Predictions of a model fitted to DFT for known or invented materials (not calculations).

Calculations on Zn0.8125Mg0.1875Te/InP on InP(001) with ML-HSE06+SOC (remark: this method failed a lab check) yield a valence band step from InP to Zn₀.₈₁₂₅Mg₀.₁₈₇₅Te of 0.47 eV.

Calculations on the GaAsSb (Sb content 6.25%)/In₀.₂₅Al₀.₂₅Ga₀.₅As₀.₃₁₂₅P₀.₆₈₇₅ interface (substrate: GaAs(001)) with ML-HSE06+SOC (remark: this method failed a lab check) yield a valence band step from In₀.₂₅Al₀.₂₅Ga₀.₅As₀.₃₁₂₅P₀.₆₈₇₅ to GaAs₀.₉₃₇₅Sb₀.₀₆₂₅ of 0.53 eV.

Calculations on the InP/MgS interface (substrate: GaSb(110)) with ML-HSE06+SOC (remark: this method failed a lab check) yield a valence band step from MgS to InP of 1.75 eV.

Calculations on the GaAsSb (Sb content 62.5%)/In₀.₆₂₅Al₀.₃₇₅As₀.₆₂₅P₀.₃₇₅ interface (substrate: InP(110)) with ML-HSE06+SOC (remark: this method failed a lab check) yield a valence band step from In₀.₆₂₅Al₀.₃₇₅As₀.₆₂₅P₀.₃₇₅ to GaAs₀.₃₇₅Sb₀.₆₂₅ of 0.86 eV.

Calculations on the InGaAs (In content 31.25%)/AlP interface (substrate: InP(001)) with ML-HSE06+SOC (remark: this method failed a lab check) yield a valence band step from AlP to In₀.₃₁₂₅Ga₀.₆₈₇₅As of 0.69 eV.

With ML-HSE06+SOC, we obtain for the In₀.₃₇₅Al₀.₆₂₅As₀.₅Sb₀.₅/InAlAs (In content 18.75%) interface (substrate: GaAs(001)) (remark: this method failed a lab check) a valence band step from In₀.₁₈₇₅Al₀.₈₁₂₅As to In₀.₃₇₅Al₀.₆₂₅As₀.₅Sb₀.₅ of 0.93 eV.

Calculations on the Hg₀.₂₅Mg₀.₇₅S₀.₅₆₂₅Te₀.₄₃₇₅/Ge interface (substrate: Si₀.₂₅Ge₀.₇₅(001)) with ML-HSE06+SOC (remark: this method failed a lab check) yield a valence band step from Ge to Hg₀.₂₅Mg₀.₇₅S₀.₅₆₂₅Te₀.₄₃₇₅ of -1.03 eV.

Calculations on the GaAsSb (Sb content 50%)/In₀.₃₁₂₅Al₀.₆₈₇₅As₀.₅P₀.₅ interface (substrate: GaAs(001)) with ML-HSE06+SOC (remark: this method failed a lab check) yield a valence band step from In₀.₃₁₂₅Al₀.₆₈₇₅As₀.₅P₀.₅ to GaAs₀.₅Sb₀.₅ of 1.20 eV.